Predictions of a model fitted to DFT for known or invented materials.

Within ML-r²SCAN, Ag1 F5 K2 in C2/c is found to have an electron band mass of 6 mₑ.
Within ML-HSE06, Dy1 Na1 O6 W1 Zn1(001) in P21 (from the bulk band edges) (remark: 4f levels left out) is found to have an E_vac − E_VBM of 6.5 eV.
α-MoB-structured tungsten monoboride (112) with a copper(001) overlayer was studied in ML-r2SCAN+rVV10 (remark: this method failed a lab check), where its work of separation W_sep equals 3.6 J/m^2.
Al1 F10 Li2 Pb1 Rh1 in P-31c was studied in ML-r²SCAN, where its hole effective mass mp* equals 13 mₑ.